Surrogate-model predictions for known or invented materials.

Calculations on ZnSnO2 [Pnnm] with ML-SCAN yield a predicted direct band gap of 2.28 eV.
Calculations on triclinic C28H32Cl2CuN8O2 [P-1] with ML-HSE06 yield a predicted direct band gap of 3.53 eV.
With ML-r²SCAN, we obtain for rhombohedral ScLiTe2 [R-3m] a predicted direct band gap of 1.70 eV.
Calculations on tetragonal Ga8BeZn5PbS20 [I-4] with ML-HSE06 yield a predicted direct band gap of 1.93 eV.
With ML-HSE06, we obtain for Ca2ScBeZn4PO11 [C2/c] a predicted direct band gap of 4.64 eV.
Calculations on tetragonal AlGeVO6 [P42nm] with ML-r²SCAN yield a predicted direct band gap of 1.13 eV.
With ML-HSE06, we obtain for monoclinic MgSb2Se4 [C2/m] a predicted direct band gap of 1.55 eV.
With ML-r²SCAN, we obtain for Rb3Ca2H7 [I4/mmm] a predicted direct band gap of 3.81 eV.
With ML-HSE06, we obtain for Gd3HoGe4O14 [R-3m] (remark: 4f levels left out) a predicted direct band gap of 5.11 eV.
With ML-HSE06, we obtain for orthorhombic PbSr3Te4 [Pmmm] a predicted direct band gap of 2.33 eV.
With ML-r2SCAN+U+rVV10, we obtain for NiMo2O7 [C2/m] a predicted direct band gap of 2.81 eV.
With ML-HSE06, we obtain for triclinic Ac10H16N6O4Se [P-1] a predicted direct band gap of 3.30 eV.